Estimates, from a fitted model

For each compound: ML-estimated thermal conductivity [W m⁻¹ K⁻¹]; ML-estimated formation enthalpy [eV/at.]
Cs4CdSi3As2P4, 0.95 -0.55
Hf3Sb4N3, 8.7 -0.86
NdNiSb, 6.1 -0.96
Eu0.9Sr0.1O0.96, 2.08 -3.13
LiNaO, 6.3 -1.74
Rb3Ca4Cd2Sb5, 0.96 -0.79
Ta2P4O15, 5.7 -2.69
MnGeTe3, 1.20 -0.30
Na3OsO6F2, 1.67 -1.53
Cu2ZnGeO4, 2.85 -1.33
Ag2MoI6, 0.71 -0.30
Y(KTe)3, 1.07 -1.38
ZnCl, 2.77 -1.16
SrH4SO6, 1.04 -1.75
Mg3Fe2Ge3O12, 5.9 -2.29
NiSbMo, 12.6 -0.13
CuCr1.57Sn0.43S4, 1.61 -0.75
Cs2Mn(AsSe3)2, 0.64 -0.68
MnFeB, 21.0 -0.31
Mg2Ge0.94Si0.06, 4.69 -0.35
KLaSi2O6, 1.93 -3.28
GaAlBi2, 8.0 -0.04
Pnma LiAs3, 3.80 -0.26
Ba7Bi6Br2O19, 0.88 -1.92
CsCeTe2, 0.92 -1.66
K5Si2Br3O14, 1.25 -1.33
LiLuSe1.25S0.75, 2.46 -1.95
Y6Mg2Co, 1.54 -0.16
Bi14Pd3, 13.3 -0.12
K2O6TeZr, 6.4 -2.36
CaBiIO2, 1.34 -1.95
Cs4SnCl6, 0.333 -1.95